Estimates from a network trained on simulations for real and hypothetical materials:

## SnSr₂ [Fm-3m], vacancy-mediated strontium self-diffusion, ion charge: 2, path: the easiest
ML-r2SCAN on a learned potential's paths results
migration barrier: 0.53 eV

## Ga₂MgN₄Si [I-42m], vacancy-mediated magnesium self-diffusion, ion charge: 2, path: the easiest
ML-HSE06 on a learned potential's paths results
migration barrier: 2.23 eV